# A fitted model's guesses for known or invented materials (not calculations)

Crystal & Symmetry & Theory & Plasma frequency [eV] \\
\hline
CuZn2B & Cmcm & ML-r²SCAN & 5.47 \\